Estimates, from a fitted model

# ML-estimated bulk modulus K [GPa]; ML-estimated melting temperature T_m [kelvins]; ML-estimated thermal conductivity [W/(m K)]
EuAlSe3 is 46.1 1379 1.2
CrSbS₄ is 37.0 1007 2.4
Zr₇S₈ is 116 2116 15
Sn(Nb₃S₄)₂ is 105 1773 2.6
Ba₂CaTl₂(ZnS₄)₂ is 43.1 1224 0.72
Ho₂W₂C₃ is 185 2439 17
trifluoramine (NF₃) is 3.77 76.7 2.0
Ca₂Mn₃Te₈ is 34.1 1110 1.0
Ta₀.₉₁W₀.₀₉B is 312 3331 49
Co4SiC4 is 224 1502 10
Ti₀.₀₆Zr₀.₉₄ is 92 1789 17
HgO₃N₂ is 20.3 437 1.4
Ba₂Co₀.₇₅Mn₀.₂₅CrO₆ is 101 1540 1.7
Rh₄SiC₄ is 216 1577 16
Mn2NiC (P63/mmc) is 155 1430 14
Fe2.01SiO5.07F0.93H0.43 is 131 1321 4.5
CdK₂SeO₅ is 41.6 1098 1.6
MgC₅Br₂O₅F₄ is 11.1 450 2.1
As2Pd3S8 is 18.3 834 3.8
NaDy(CO₃)₂ is 74 1230 2.1
Ru₇Si₃₉ is 140 1342 8
P4H4NClO6 is 18.0 461 1.9
cesium trifluorozincate (CsZnF₃) is 43.3 991 2.0
BaN₇Si₄Yb (P6₃mc, No. 186) is 177 2436 9